Surrogate-model predictions

When the Mg(Zr)–Cᵢ complex in monoclinic ZrO₂ in P2₁/c, #14 is calculated with estimated hybrid DFT (HSE06), the binding energy (Mg(Zr)²⁻ + Cᵢ²⁻ -> (Mg(Zr)-Cᵢ)⁴⁻, > 0 is attractive) is -0.52 eV.

When the Nb(Al)–Sn(Al) complex in α-Al₂O₃ in R-3c, #167 is calculated with surrogate hybrid DFT (HSE06), the binding energy (Nb(Al)⁺ + Sn(Al)⁺ -> (Nb(Al)-Sn(Al))²⁺, > 0 is attractive) is -0.33 eV.

When the Be(Ga)–Re(Ga) complex in wurtzite GaN is calculated with estimated hybrid DFT (HSE06), the binding energy (Be(Ga)⁻ + Re(Ga)⁺ -> (Be(Ga)-Re(Ga))⁰, > 0 is attractive) is 0.62 eV.

We ran ML-DFT (r2SCAN) on Coᵢ diffusion in gallium oxide (Ga₂O₃) in C2/m, #12 (β-phase, charge state 0) and found that its migration barrier is 0.07 eV.

We ran ML-predicted hybrid DFT (HSE06) on the Si(O)–Liᵢ complex in wurtzite ZnO in P6₃mc, #186 (remark: shallow levels aren't counted) and found that its (3+/+) thermodynamic transition level above the valence band edge is 0.59 eV.

When Ta migration by the interstitial mechanism in HfZrO4 in Pc (ordered ferroelectric, charge +5) is calculated with surrogate DFT (r2SCAN), the migration barrier is 2.46 eV.

We ran surrogate hybrid DFT (HSE06) on La on In's site next to Mg on In's site in bixbyite In2O3 in Ia-3 (remark: shallow levels aren't counted) and found that its (+/0) thermodynamic transition level above the valence band edge is 0.66 eV.

We ran ML-predicted hybrid DFT (HSE06) on the C(Sb)–Ga(Sb) complex in zinc-blende GaSb in F-43m, #216 and found that its binding energy (C(Sb)⁻ + Ga(Sb)²⁻ -> (C(Sb)-Ga(Sb))³⁻, > 0 is attractive) is -0.35 eV.

When migration of the N(C)–V(C) pair in C1 Si1 in P6₃mc, #186 (4H, charge state +1) is calculated with ML-estimated DFT (r2SCAN), the migration barrier is 3.91 eV.

We ran estimated hybrid DFT (HSE06) on the Feᵢ–Niᵢ complex in monoclinic HfO₂ in P2₁/c, #14 and found that its binding energy (Feᵢ²⁺ + Niᵢ²⁺ -> (Feᵢ-Niᵢ)⁴⁺, > 0 is attractive) is -0.62 eV.

When the Sr(In)–V(In) complex in zinc-blende InP in F-43m, #216 is calculated with estimated hybrid DFT (HSE06), the binding energy (Sr(In)⁻ + V(In)⁰ + h⁺ -> (Sr(In)-V(In))⁰, > 0 is attractive) is 1.38 eV.

We ran ML-estimated hybrid DFT (HSE06) on Mo on Si's site next to interstitial Na in ZrSiO4 in I41/amd and found that its binding energy (Mo(Si)⁻ + Naᵢ⁻ -> (Mo(Si)-Naᵢ)²⁻, > 0 is attractive) is 1.03 eV.

When Ga on As's site next to Sc on Ga's site in zinc-blende GaAs in F-43m is calculated with ML-predicted hybrid DFT (HSE06), the binding energy (neutral pair from neutral constituents, > 0 is attractive) is 0.32 eV.

We ran ML-hybrid DFT (HSE06) on Zn on Hf's site next to Zn on Si's site in HfSiO4 in I41/amd and found that its binding energy (neutral pair from neutral constituents, > 0 is attractive) is 1.11 eV.

When Sᵢ diffusion in lanthanum aluminum oxide (LaAlO₃) in R-3c, #167 (rhombohedral, charge state +2) is calculated with ML-estimated hybrid DFT (HSE06), the migration barrier is 1.98 eV.

We ran ML-predicted DFT (r2SCAN) on Iᵢ diffusion in magnesium oxide (MgO) in Fm-3m, #225 (rock-salt, charge state -1) and found that its migration barrier is 1.12 eV.